According to ML-r2SCAN+rVV10, Im-3m W(110) on Pbcn W2C(010) (remark: this method failed a lab check) has a work of separation of 5.81 J/m².